Approximate values from a learned model for real and hypothetical materials (not simulated directly).

CsZnP3O9 [P212121] by ML-r2SCAN → gap slope with pressure 76 meV/GPa